Learned estimates of DFT results for materials that may not exist (not calculations):

| crystal | symmetry | case | method | remark | result |
|---|---|---|---|---|---|
| amorphous Sc2Se3 on monolayer WS2 | - | - | ML-r²SCAN with hybrid band edges | a learned potential made the glass; this method failed a lab check | conduction-edge offset (Sc2Se3 minus WS2) 1.05 eV |
| Sr2Ni7GaP3 | I-4m2 | - | ML-r2SCAN | - | bulk modulus B 120 GPa |
| Cs2CaGeO4 | I-4 | at 300 K | ML-r2SCAN | - | isotope-pure lattice thermal conductivity (LTC) 1.09 W/(m·K) |
| Th4AuAs3 | Cmcm | - | ML-r²SCAN+rVV10 | - | elastic shear modulus 43.6 GPa |
| CsRbSiSe2S | C2/m | S on Cs's site | ML-r²SCAN with HSE06 band edges | further charges may be stable | (+1/0) charge transition level above the VBM 0.86 eV |
| MnZnHg2Te2Se2 | P-1 | - | ML-r²SCAN+rVV10 | - | bulk modulus B 41.0 GPa |
| Li2MnW2O8 | P-1 | - | ML-HSE06 | - | ε_∞ 4.13 |
| Mg14CuIr | P-6m2 | - | ML-r2SCAN | - | enthalpy of formation -0.03 eV/atom |
| KNaIn2S4 | P-1 | - | ML-r²SCAN+rVV10 | - | static dielectric constant ε_0 10.6 |
| amorphous Al65Hf13Ba14Sr8 oxide | - | - | ML-r2SCAN | a learned potential made the glass | static dielectric constant 10.7 |
| melt-quenched amorphous Ga0.14Ge0.23Si0.05Te0.58 | - | - | ML-r²SCAN+D3 | a learned potential made the glass | energy of formation (E_form) -0.06 eV/atom |
| amorphous Ti63Zr37 oxide | - | - | ML-r2SCAN | a learned potential made the glass | static dielectric constant 28.2 |